At the ML-r2SCAN+rVV10 level, Y5Ho4Al3Bi2 in I4mm shows a formation energy of -0.56 eV/atom.